Machine-learning estimates, not calculations

With surrogate r²SCAN+rVV10, we obtain for P-62m CaP(10-10) on a Cmce P(010) substrate a separation work of 0.96 J m⁻².
With surrogate r²SCAN+rVV10, we obtain for Pm-3m FeRh(100) on a Fd-3m Ti2C(110) substrate a separation work of 4.51 J m⁻².